Neural-network predictions for known or invented materials:

crystal & symmetry & theory & estimated minimum direct band gap [eV] \\
\hline
orthorhombic RhGeSe & Pbca & ML-r2SCAN+rVV10 & 0.7 \\
triclinic B15H18O2 & P-1 & ML-r2SCAN+rVV10 & 4.8 \\